According to ML-r2SCAN+rVV10, Ba3SbTe (space group P3m1) has an estimated E_gap of 0.00 eV.